Output of a DFT surrogate for known or invented materials (not simulated directly):

Formula, Symmetry, Theory, Remark, Predicted band gap [eV]
orthorhombic Zr₃N, #65, ML-hybrid DFT (HSE06), -, 0.00
orthorhombic PtAs₂O₆, #53, ML-GW (G0W0 from r2SCAN), -, 4.29
orthorhombic Al₂CaGeN₄, #31, ML-GW (G0W0 from HSE06), -, 4.97
rhombohedral Cr₂Sc₉B₃O₂₄, #148, ML-DD-r2SCANH with spin-orbit coupling, -, 2.34
BaHg2O2, P-1, ML-hybrid DFT (HSE06), -, 2.43
tetragonal YAg₂Zn₂As₃O₁₂, #142, ML-hybrid DFT (HSE06), -, 2.93
monoclinic LaRbI₄, #10, ML-hybrid DFT (HSE06), -, 3.62
Ce6SiGe2Br6, R-3m, ML-hybrid DFT (HSE06), -, 0.38
Hf2Zn2Sn, C2/c, ML-hybrid DFT (HSE06), -, 0.00
triclinic Mg₈Li₇NaCs₈S₁₆, #2, ML-hybrid DFT (HSE06), -, 4.05
rhombohedral Al₂CaBa₂O₆, #166, ML-hybrid DFT (HSE06), -, 5.33
tetragonal Ni₃S₂ (nickel subsulfide), #113, ML-hybrid DFT (HSE06), -, 0.00
hexagonal PtZn₃O₅, #194, ML-hybrid DFT (HSE06), -, 2.31
monoclinic MoTiCrO₈, #4, ML-hybrid DFT (HSE06), -, 3.09
monoclinic CaLa₂GeO₆, #14, ML-hybrid DFT (HSE06), -, 6.19
CaLaSbO6, P-31c, ML-hybrid DFT (HSE06), -, 3.23
triclinic VCrS₄, #2, ML-hybrid DFT (HSE06), -, 0.83
monoclinic Al₉La₇Te₇Se₁₄O₃, #15, ML-G0W0 with spin-orbit coupling, -, 3.00
monoclinic Pr₂OBr₃, #12, ML-hybrid DFT (HSE06), 4f levels left out, 1.55
rhombohedral PdZr₂K₂CsN₆, #146, ML-hybrid DFT (HSE06), -, 0.71
orthorhombic AlZn₂PN₄, #31, ML-hybrid DFT (HSE06), -, 4.35
monoclinic Ta₅Y₁₁Rb₂TeO₃₂, #14, ML-GW (G0W0 from r2SCAN), -, 4.43
DyIn3C3, P63/mmc, ML-hybrid DFT (HSE06), 4f levels left out, 0.26
Li3MnTl2FeRe2H18, Pmm2, ML-hybrid DFT (HSE06), -, 1.87
triclinic SrGaBO₃F₂, #2, ML-GW (G0W0 from r2SCAN), -, 8.32
tetragonal KCsH₂Br₄, #97, ML-hybrid DFT (HSE06), -, 5.65
tetragonal MgCs₂Br₄, #139, ML-hybrid DFT (HSE06), -, 5.06
orthorhombic SnScCuTe₂Se, #63, ML-GW (G0W0 from HSE06), -, 0.95
AgCuAl2S4, I-4, ML-hybrid DFT (HSE06), -, 3.03
Sr8HfTi7Te8O48, P312, ML-HSEsol, -, 4.34
tetragonal SnZnRb₂O₄, #121, ML-hybrid DFT (HSE06), -, 3.69
orthorhombic NbBaRbO₄, #19, ML-GW (G0W0 from r2SCAN), -, 6.93